Machine-learning estimates, not calculations

Q: What does ML-estimated r2SCAN+rVV10 give for VTc(110) deposited on InAs(110) (remark: this method failed a lab check: work of separation)?
A: The W_sep is 2.59 J m-2.

Task: estimate the ML-estimated r2SCAN+rVV10 result for HoHg(110) deposited on Ir₂Si(010).
Answer: W_sep 3.43 J m-2

Task: estimate the ML-estimated r2SCAN+rVV10 result for P63/mmc Ti(10-10) on I41/amd LuPO4(100) (remark: this method failed a lab check: work of separation).
Answer: W_sep 1.49 J m-2

Q: What does ML-estimated r2SCAN+rVV10 give for bcc W(100) deposited on Li₂AgSb(100) (remark: this method failed a lab check: work of separation)?
A: The W_sep is 2.38 J m-2.